Estimates, from a fitted model

# ML-estimated ionisation energy [eV]; ML-estimated shear modulus G [GPa]; ML-estimated relative permittivity
PTe₃Pd 5.15, 14, 19.0
TlO₃ 7.63, 26, 14.6
EuZn₃CN₄ 4.41, 43, 12.7